Estimated by a model fitted to DFT

α-aluminium oxide, (Fe$_{\mathrm{Al}}$ + Vac$_{\mathrm{Al}}$) complex
functional: estimated HSE
E$_b$ (> 0 is attractive) for Fe$_{\mathrm{Al}}^{×}$ + Vac$_{\mathrm{Al}}$′′′ → (Fe$_{\mathrm{Al}}$-Vac$_{\mathrm{Al}}$)′′′: 0.39 eV

diamond-cubic elemental silicon [Fd-3m], ruthenium hopping between interstitial positions, q = +2
functional: ML-predicted r²SCAN
migration barrier: 1.28 eV

hexagonal La2O3 [P-3m1], Ga on La's site next to Si on O's site
functional: surrogate HSE
E$_b$ (> 0 is attractive) for Ga$_{\mathrm{La}}^{×}$ + Si$_{\mathrm{O}}^{••••••}$ → (Ga$_{\mathrm{La}}$-Si$_{\mathrm{O}}$)$^{••••••}$: 1.71 eV

m-zirconium oxide, (Ca$_{\mathrm{Zr}}$ + Mg$_{\mathrm{Zr}}$) complex
functional: ML-predicted HSE
E$_b$ (> 0 is attractive) for Ca$_{\mathrm{Zr}}$′′ + Mg$_{\mathrm{Zr}}$′′ → (Ca$_{\mathrm{Zr}}$-Mg$_{\mathrm{Zr}}$)′′′′: -0.58 eV

4H-carborundum [P6$_3$mc], (In$_{\mathrm{C}}$ + C$_{\mathrm{i}}$) complex
functional: surrogate HSE
E$_b$ (> 0 is attractive) for neutral defects: 1.76 eV

wurtzite aluminium nitride [P6$_3$mc], Vac$_{\mathrm{N}}$-mediated Cl$_{\mathrm{N}}$ diffusion, q = +3
functional: ML-estimated HSE
migration barrier: 4.63 eV

monoclinic gallia, (Fe$_{\mathrm{Ga}}$ + Ti$_{\mathrm{Ga}}$) complex
functional: estimated HSE
E$_b$ (> 0 is attractive) for Fe$_{\mathrm{Ga}}^{•}$ + Ti$_{\mathrm{Ga}}^{•}$ → (Fe$_{\mathrm{Ga}}$-Ti$_{\mathrm{Ga}}$)$^{••}$: -0.23 eV

CuAu-I ordered In$_{0.5}$Ga$_{0.5}$As [P-4m2], (B$_{\mathrm{Ga}}$ + La$_{\mathrm{In}}$) complex, compositionally ordered alloy
functional: ML-predicted HSE
E$_b$ (> 0 is attractive) for neutral defects: 0.19 eV

quartz-type germanium oxide, (Al$_{\mathrm{Ge}}$ + Te$_{\mathrm{O}}$) complex
functional: ML-predicted HSE
remark: shallow levels aren't counted
(0/-) defect level above the top of the valence band: 3.13 eV

InGaZnO4 [P2/m], Al on Ga's site next to S on O's site, an ordered alloy
functional: estimated HSE
remark: shallow levels aren't counted
(4+/2+) defect level above the top of the valence band: 0.61 eV

bixbyite indium sesquioxide [Ia-3], (Mn$_{\mathrm{i}}$ + O$_{\mathrm{i}}$) complex
functional: estimated HSE
E$_b$ (> 0 is attractive) for neutral defects: 1.74 eV

zinc-blende ZnS [F-43m], Vac$_{\mathrm{S}}$-mediated N$_{\mathrm{S}}$ diffusion, q = +1
functional: ML-predicted HSE
migration barrier: 2.06 eV

zinc-blende ZnSe [F-43m], Ag on Zn's site next to interstitial Ni
functional: ML-predicted HSE
remark: shallow levels aren't counted
(0/-) defect level above the top of the valence band: 1.44 eV

MgO [Fm-3m], Hf on Mg's site next to Nb on Mg's site
functional: ML-HSE
E$_b$ (> 0 is attractive) for Hf$_{\mathrm{Mg}}^{•}$ + Nb$_{\mathrm{Mg}}^{•}$ → (Hf$_{\mathrm{Mg}}$-Nb$_{\mathrm{Mg}}$)$^{••}$: 0.19 eV

B3 aluminium arsenide, (Vac$_{\mathrm{As}}$ + O$_{\mathrm{i}}$) complex
functional: ML-predicted HSE
remark: shallow levels aren't counted
(0/-) defect level above the top of the valence band: 1.36 eV

wurtzite zinc(II) oxide [P6$_3$mc], copper hopping between interstitial positions, q = +2
functional: ML-predicted r²SCAN
migration barrier: 0.57 eV